# Properties predicted by machine learning for real and hypothetical materials

When the (01-18) surface of MgNi3Si6 (R-3m) is calculated with ML-r²SCAN, the work function is 4.56 eV.